Machine-learning estimates, not calculations

1. α-quartz SiO2, P on O's site next to interstitial K: ML-predicted HSE06 binding energy (positive if they attract) (P_O(-1) + K_i(+1) → P_O–K_i(0)) 1.62 eV